Estimated by a model fitted to DFT

Calculations on InSe(0001) [P6_3/mmc] on top of RbErS2(0001) [R-3m] with ML-r²SCAN+rVV10 yield an interface separation energy of 0.25 J m-2.
With ML-r²SCAN+rVV10, we obtain for PdCoO2(01-12) [R-3m] on top of Ge3N4(10-10) [P31c] (remark: this method failed a lab check: work of separation) an interface separation energy of 1.41 J m-2.